Estimated by a model fitted to DFT

{"formula": "HfO2", "sg": "Pca21", "case": "one O atom in an interstitial position and a vacant Hf site side by side", "xc": "estimated HSE06", "remark": "shallow levels aren't counted", "transition level for 0/-2 relative to the VBM [eV]": 1.88}
{"formula": "4H-SiC", "case": "aluminum atom occupying a silicon site next to fluorine on the carbon site", "xc": "surrogate HSE06", "remark": "shallow levels aren't counted", "thermodynamic +2/0 level above the valence band [eV]": 1.56}
{"formula": "α-Al2O3", "case": "Re atom occupying an Al site next to a H atom at an interstitial site", "xc": "surrogate HSE06", "remark": "shallow levels aren't counted", "ε(-2/-3) − E_V [eV]": 8.06}